# A fitted model's guesses for known or invented materials

RbPuPtO6 [C2] | ML-r²SCAN | ΔEf -1.7 eV atom⁻¹
PtIn8O8 [Fm-3m] | ML-r²SCAN and r²SCAN+rVV10 | static dielectric constant 14
FeP4 (iron tetraphosphide) [P2_1/c], substitutional C on the P site (C_P) | ML-HSE (remark: further charges may be stable) | ε(+/0) − Ev 0.4 eV
LaTe2O6 [P-1] | ML-r²SCAN+U | predicted Eg 2.6 eV
Ag(110)/SnS2 monolayer contact | ML-r²SCAN+rVV10 with HSE06 band edges (remark: this method failed a lab check) | Ec − EF at the interface 0.1 eV
CsLa3Te4 [P6_3/mmc] | ML-r²SCAN+rVV10 | shear modulus G 19 GPa
Mg5Cd5Sb4I8 [P1] | ML-r²SCAN+rVV10 | predicted Eg 1.7 eV
Pt2Au2Sn [P2_1/m] | ML-r²SCAN | ΔEf -0.2 eV atom⁻¹
CaNb2S6 [P-31m], single Nb ↔ Ca site swap, charge: 0 | ML-r²SCAN | formation energy of a close antisite pair 2.4 eV
Ba4Zn2B21 [Ama2] | ML-HSE | predicted Eg 0.0 eV
non-crystalline lanthanum silicon oxide (Si/(La+Si) = 0.22) | ML-r²SCAN+rVV10 (remark: a learned potential made the glass) | Young's modulus E 79 GPa
Mg4Cu4NiS8 [Pnma], Cu migration by the interstitial mechanism, charge: 1, path: the easiest | ML-HSE06 on a learned potential's paths | diffusion barrier 0.2 eV